Output of a DFT surrogate for materials that may not exist (not simulated directly):

When hexagonal SrSn$_{3}$Te$_{4}$ (P-62c) is calculated with ML-r²SCAN shifted to the HSE06 gap, the n at 589 nm is 5.20.
We ran ML-r²SCAN shifted to the HSE06 gap + SOC on In3SbSe6 (P21/m) and found that its n at 589 nm is 4.14.
When monoclinic Ra$_{2}$SrH$_{3}$Cl$_{3}$ (C2) is calculated with ML-r²SCAN shifted to the HSE06 gap + SOC, the n at 589 nm is 1.85.
We ran ML-r²SCAN shifted to the HSE06 gap on monoclinic NaKAgH$_{3}$ (P2$_{1}$/m) and found that its n at 589 nm is 1.98.